Estimates, from a fitted model

For each compound: ML-estimated thermal conductivity k [W/mK]; ML-estimated Debye temperature θ_D [K]; ML-estimated volume per atom [Å³ per atom]
Y3Al4.92K0.08S12 2.37 391 20.9
Lu6MoS11 1.79 268 21.3
YP2Zn2 4.83 376 19.50
Te2TlTm 0.96 156 33.1
Fe1.023Bi0.1P0.9 (P63/mmc) 4.61 545 12.52
Fe3Sb8O15 2.56 264 15.77
CuKBr4 (P21/c) 0.77 130 30.6
PTe0.8O0.2Cl9 0.83 144 28.4
ErCrS3 1.90 348 18.39
MgCrO2 7.7 652 10.20
KGaTe2 (I-42d) 1.42 160 32.7
LiEuTl0.3As0.7S3 (P21/c) 1.14 246 22.3
Mn3Si2Se6 3.07 200 22.9
SnAl5S4 (I4/m) 14.4 350 20.4
K7Ru2I3Br12 0.53 127 34.1
Bi2MgKAsS6 0.67 210 25.0